formula, symmetry, functional, predicted energy band gap [eV]
TiKO2, R-3m, ML-r2SCAN+U, 1.12
calcium bismuth bromide Ca3BiBr3, No. 221, ML-r2SCAN+rVV10, 1.84